Estimated by a model fitted to DFT

Task: estimate the estimated r2SCAN+rVV10 result for P63/mmc AlTi4N3(0001) on Pmc21 InGaN2(100) [wurtzite (11-20)] (remark: this method failed a lab check: work of separation).
Answer: work of separation W_sep 3.86 J m-2

Q: What does estimated r2SCAN+rVV10 give for LaZn(110) with a ZrS(001) overlayer?
A: The work of separation W_sep is 1.3 J m-2.